Estimated by a model fitted to DFT

bulk 2H-WSe2, vacancy of W next to interstitial F by surrogate HSE06 (remark: shallow levels aren't counted) -> E(-1/-2) − E_VBM 0.99 eV
4H-SiC, S occupying one Si site next to an interstitial N atom by estimated HSE06 (remark: shallow levels aren't counted) -> 0/-1 charge-state transition energy above the VBM 2.71 eV
diamond cubic Si (space group Fd-3m), first-neighbour pair formed by interstitial Mn and the Cr_i defect by surrogate HSE06 -> binding energy when E_F lies at the valence band's top -0.06 eV
hafnon, HfSiO4, diffusing Se interstitials, q = 0 by ML-predicted HSE06 -> migration barrier 0.52 eV